Learned estimates of DFT results (not simulated directly).

| Crystal | Space group | Case | Theory | Remark | Transition level above valence band (+1/0) [eV] |
|---|---|---|---|---|---|
| IrSb2 | P2_1/c | Vac_{Ir} | ML-hybrid DFT (HSE06) | further charges may be stable | 0.32 |
| ZrSnSiO6 | C2/m | Sn vacancy | ML-hybrid DFT (HSE06) | further charges may be stable | 1.38 |
| Ba2Ge3O8 | P63 | Ca on Ba's site | ML-DD-RSH-CAM | further charges may be stable | 2.21 |
| Rb2Ag4S3 | C2/m | Sr_{Ag} | ML-hybrid DFT (HSE06) | further charges may be stable | 0.88 |
| CdZn4O5 | I-4m2 | Nb_{Cd} | ML-DD-RSH-CAM | further charges may be stable | 2.91 |
| SrCa4O5 | C2/m | Cl on O's site | ML-hybrid DFT (HSE06) | further charges may be stable | 5.20 |
| AlGe3As3Se4 | P1 | Vac_{As} | ML-hybrid DFT (HSE06) | further charges may be stable | 0.26 |
| Cu2CdGeTe3S | Cm | Sb on Ge's site | ML-hybrid DFT (HSE06) | further charges may be stable | 0.52 |
| magnesium orthosilicate | Imma | Vac_{O} | ML-r2SCAN with HSE06 band edges | further charges may be stable | 4.14 |
| Y3InTe6 | R3 | Zr_{Y} | ML-r2SCAN with HSE06 band edges | further charges may be stable | 1.03 |
| magnesium hafnate | R3c | Vac_{O} | ML-hybrid DFT (HSE06) | further charges may be stable | 4.38 |
| ZnY2Te4 | I-4 | Y_{i} | ML-r2SCAN+rVV10 with HSE06 band edges | further charges may be stable | 1.35 |
| CdZn4Se4S | Imm2 | Sm_{Cd} | ML-r2SCAN with HSE06 band edges | further charges may be stable; 4f levels left out | 2.28 |
| BaMg5As4 | P-3m1 | Eu_{Mg} | ML-hybrid DFT (HSE06) | further charges may be stable | 0.36 |
| BeSiN2 | Pna21 | C on N's site | ML-r2SCAN with HSE06 band edges | further charges may be stable | 0.69 |
| barium trisulfide | P-42_1m | P_{S} | ML-r2SCAN+rVV10 with HSE06 band edges | further charges may be stable | 0.47 |